Surrogate-model predictions

According to ML-r2SCAN+rVV10, Pm-3n V3Si(100) on I4/mmm Sr4P2O(001) (remark: this method failed a lab check: work of separation) has a work of separation (WoS) of 2.2 J/m2.
At the ML-r2SCAN+rVV10 level, the cobalt monoboride (110)/copper dialuminide (101) interface shows a work of separation (WoS) of 3.7 J/m2.